Estimates, from a fitted model

# ML-estimated θ_D [kelvins]; ML-estimated enthalpy of formation ΔH_f [eV/at.]; ML-estimated bulk modulus [gigapascals]
Pt2AlTb2, 240 -1.2 114
AlPdCa, 290 -0.72 73
Ni4AlCa2As5, 290 -0.66 83
Cl0.876Fe1.214Ga0.7Mo0.21, 280 -0.55 64
Cr6Mo6C, 450 -0.01 253
Al3SeO7, 640 -2.6 113
AlPrSi3, 370 -0.46 83
Au0.07Pd0.93Te2, 210 -0.29 63
Re3Ga0.1B0.9, 370 -0.20 364
Pd2TbAs2, 250 -0.9 107
Cu2CaSb2, 230 -0.47 66
K0.2Na2.8Sb, 250 -0.53 21.6
MgNd2O4 (I4/mmm), 470 -3.5 138
Mn2Os2O7, 440 -1.5 174
RhBi3Zn, 140 -0.16 52
HSi2, 410 0.02 31.2